- rhombohedral Sr₃P₂O₈(011̄2)/cubic BaTe(100) heterojunction: ML-r2SCAN+rVV10 with HSE06 band edges valence band offset (Sr₃P₂O₈ relative to BaTe) -3.18 eV
- cubic NaCl(110)/tetragonal BaZrN₂(001) heterojunction: ML-r2SCAN+rVV10 with HSE06 band edges valence band offset (NaCl relative to BaZrN₂) -3.62 eV
- orthorhombic AlTaO₄(010)/monoclinic ZnSiO₃(110) heterojunction: ML-r2SCAN+rVV10 with HSE06 band edges valence band offset (AlTaO₄ relative to ZnSiO₃) 0.69 eV
- TiO₂(112) (I4₁/amd)/monoclinic LaNbO₄(010) heterojunction: ML-r2SCAN+rVV10 with HSE06 band edges valence band offset (TiO₂ relative to LaNbO₄) 0.41 eV